Surrogate-model predictions

ML-predicted r2SCAN+rVV10 predicts that a film of cubic Xe (111) on hexagonal Si3N4 (10-10) has a W_sep of 0.2 J m-2.

ML-predicted r2SCAN+rVV10 predicts that Pnma TiSi(001) on R3m RbIO3(11-20) (remark: this method failed a lab check: work of separation) has a W_sep of 2.4 J m-2.

ML-predicted r2SCAN+rVV10 gives a film of orthorhombic InOF (101) on cubic GeTe (110) a W_sep of 0.6 J m-2.

ML-predicted r2SCAN+rVV10 gives a film of rock-salt TbN (100) on tetragonal AlGaAs2 (001) [zincblende (100)] a W_sep of 1.2 J m-2.

ML-predicted r2SCAN+rVV10 gives a film of rock-salt InTe (100) on orthorhombic ScGe (010) a W_sep of 1.1 J m-2.

ML-predicted r2SCAN+rVV10 gives MoB (110) with a Rh (001) overlayer (remark: this method has passed no lab check, and failed one on pairs that react) a W_sep of 4.7 J m-2.

ML-predicted r2SCAN+rVV10 predicts that a film of tetragonal FePt (001) on hexagonal Nb2GaC (0001) has a W_sep of 5.8 J m-2.

ML-predicted r2SCAN+rVV10 gives KBr (110) with a Nb (110) overlayer (remark: this method failed a lab check: a work of adhesion's change between two substrates) a W_sep of 0.5 J m-2.